# Estimates from a network trained on simulations

## amorphous Ni-Fe-Hf (32 at.% Fe and 9 at.% Hf, balance Ni)
ML-r²SCAN results
remark: a learned potential made the glass
mass density (ρ): 9.5 g/cm3

## MgS0.8125Se0.1875/Ge on GaP(001)
ML-HSE06 with spin–orbit coupling results
remark: this method failed a lab check
conduction band offset ΔEc (positive if lower in MgS₀.₈₁₂₅Se₀.₁₈₇₅): -0.4 eV

## GaBaIO₆ [P312, No. 149]
ML-r²SCAN results
electron effective mass: 0.6 m₀

## crystalline Ru₃Nb/amorphous Al₂O₃ interface
ML-r²SCAN results
remark: a learned potential made the glass
unrelaxed work of separation: 2.3 J m⁻²

## In in Ag at 650 K
ML-r²SCAN results
Gibbs energy of GB segregation: -0.1 eV

## amorphous Sn58Hf22Na10Al10 oxide
ML-r²SCAN+rVV10 results
remark: a learned potential made the glass
formation energy E_f: -2.4 eV/atom

## TcSr2AlO [P4/mmm]
ML-r²SCAN+rVV10 results
intraband plasma frequency: 3.2 eV

## amorphous SiO₂/HfO₂ stack with a layer of strontium oxide at a cation areal density of 10.9×10¹⁴ cm⁻²
ML-r²SCAN results
remark: a learned potential made the glass; this method failed a lab check; the HfO2 is largely crystalline
ΔVth: -1.15 V

## TbB₆ (110) [Pm3̄m, No. 221]
ML-r²SCAN results
surface energy σ: 1.8 J m⁻²

## La(001)/Bi₂O₃(1̄01) (bismite type) stack
ML-r²SCAN+rVV10 with HSE06 band edges results
n-type SBH: 0.9 eV

## Au₂In₇Ti₉ [P6/mmm, No. 191]
ML-r²SCAN results
room-temperature resistivity: 64 micro-ohm cm

## Rh₃Fe₃Ti₄Zr₈ [R3m, No. 160]
ML-r²SCAN results
estimated VBM–CBM gap: 0.0 eV